Predictions of a model fitted to DFT for possibly hypothetical materials:

* BeO₅Zn₄ [P3m1]: ML-r2SCAN maximum effective transverse piezoelectric coefficient e31,f 1.10 C/m2